Machine-learning estimates, not calculations

Crystal  Method  Remark  Work of separation W<sub>sep</sub> [J m-2]
LuRh<sub>2</sub>(100)/Nb<sub>5</sub>B<sub>6</sub>(010) interface  ML-predicted r²SCAN+rVV10  -  4.84
Mo<sub>3</sub>Si(100)/V<sub>5</sub>Si<sub>3</sub>(100) interface  ML-predicted r²SCAN+rVV10  -  5.34
LiF(110)–Ca(111) interface  ML-predicted r²SCAN+rVV10  this method failed a lab check: a work of adhesion's change between two substrates  0.59
Fm-3m Yb(111) on P6/mmm YCu5(0001)  ML-predicted r²SCAN+rVV10  -  2.42
Fm-3m RbH(100) on Cmce LaOS(201)  ML-predicted r²SCAN+rVV10  -  0.61
Fm-3m Co(110) on P4/nmm ZrS(001)  ML-predicted r²SCAN+rVV10  -  2.17
Sr(0001)/Ni<sub>2</sub>Ge(101) interface  ML-predicted r²SCAN+rVV10  -  2.14
P63/mmc Ho(0001) on Fm-3m LaMg3(111)  ML-predicted r²SCAN+rVV10  -  2.16
Ni(111)/SiO<sub>2</sub>(001) (I-42d) interface  ML-predicted r²SCAN+rVV10  this method failed a lab check: work of separation  1.81
CaTe(100)/In<sub>4</sub>Te<sub>3</sub>(010) interface  ML-predicted r²SCAN+rVV10  -  0.31
Fm-3m Rh(100) on P-43m Cu3TaS4(110)  ML-predicted r²SCAN+rVV10  this method failed a lab check: work of separation  1.97
Fm-3m Al(110) on P213 PtAl(110)  ML-predicted r²SCAN+rVV10  -  3.27
Pm-3m YAg(110) on R-3m Bi(01-12)  ML-predicted r²SCAN+rVV10  -  1.74
Ti<sub>5</sub>Te<sub>4</sub>(110)/MgH<sub>2</sub>(100) interface  ML-predicted r²SCAN+rVV10  this method failed a lab check: work of separation  0.51
LaTe(100)/cubic GeTe(110) interface  ML-predicted r²SCAN+rVV10  this method failed a lab check: work of separation  1
GeAsSe(001)/TaON(100) interface  ML-predicted r²SCAN+rVV10  -  0.33
Pm-3m TbHg(100) on Fm-3m ScSe(100)  ML-predicted r²SCAN+rVV10  -  1.63
Pm-3m TmIn3(110) on Fm-3m HgPo(110)  ML-predicted r²SCAN+rVV10  -  1.82
TiSi(001)–Pd(001) interface  ML-predicted r²SCAN+rVV10  this method has passed no lab check, and failed one on pairs that react  4.18
Pm-3m TmIn3(110) on C2/c SrGa4O7(001)  ML-predicted r²SCAN+rVV10  this method failed a lab check: work of separation  2.08
Si<sub>2</sub>CN<sub>4</sub>(100)/Ca<sub>4</sub>Bi<sub>2</sub>O(001) interface  ML-predicted r²SCAN+rVV10  -  0.94
V-terminated VB<sub>2</sub>(0001)–W(110) interface  ML-predicted r²SCAN+rVV10  this method has passed no lab check, and failed one on pairs that react  6.4
KHgF<sub>3</sub>(100)/CrBr<sub>3</sub>(0001) interface  ML-predicted r²SCAN+rVV10  -  0.3
ZrRu(110)/Ag(100) interface  ML-predicted r²SCAN+rVV10  -  2.77